Estimates, from a fitted model

# ML-estimated direct band gap [eV]; ML-estimated average atomic volume [Å³]; ML-estimated Debye temperature θ_D [K]; ML-estimated formation enthalpy [eV atom⁻¹]; ML-estimated tensile modulus [GPa]
Ni1 S4 Tb2 | 1.3 19.50 297 -1.78 103
Si$_{0.046}$Ge$_{0.945}$Sn$_{0.0081}$Li$_{0.0009}$ | 0.9 22.7 360 -0.01 110
Ge$_{0.8}$Sn$_{0.2}$S | 1.5 21.7 253 -0.39 47.1
Rb2Pd3Cl2 | 2.3 26.7 173 -1.06 33.0
S10 Si7 | 3.4 23.1 266 -0.70 34.4
Ge$_{0.99}$In$_{0.01}$ (Fd$\bar{3}$m, No. 227) | 0.75 23.1 352 0.01 107
As1 Ca1 Cs1 S4 (Pnma, No. 62) | 3.1 28.4 198 -1.16 26.3
Ga2 O7 Ru2 | 1.0 10.39 554 -1.60 237
Cd2 Si1 | 1.1 21.9 273 0.02 83
P$_{0.99}$As$_{0.01}$ | 1.3 19.79 302 -0.03 48.9
AgIn$_{0.9}$Sn$_{0.1}$O$_{2}$ | 2.8 14.42 293 -1.25 92
Lu1 Pt3 S4 | 1.3 18.50 226 -0.91 89
Cu$_{0.59}$Ag$_{0.41}$In$_{5}$S$_{8}$ | 1.7 22.7 251 -0.69 60
Mn3 Se8 Te2 | 1.0 24.6 200 -0.43 47.6
CoRh$_{1.5}$Cr$_{0.5}$S$_{4}$ | 0.72 16.29 353 -0.61 119
Br8 F7 O1 | 2.7 22.1 138 -0.55 14.2
As1 Cs1 S2 | 2.8 31.7 141 -0.77 16.8
Rb9Tm13S24 | 4.0 26.4 263 -2.18 76
Ag2 Eu3 O8 Si2 | 2.3 14.25 329 -2.75 107
H6 Mn1 S10 (P3$_{2}$21, No. 154) | 2.5 17.65 225 -0.23 19.4
Sn$_{0.94}$Ge$_{0.06}$S (Pnma, No. 62) | 1.3 24.4 224 -0.51 47.3
H3 N3 Si1 Sn2 | 3.3 13.77 316 -0.27 59
Cu14 Ge3 S17 | 1.3 17.83 320 -0.33 82
O7 Te2 Zn2 | 3.7 12.38 375 -1.40 124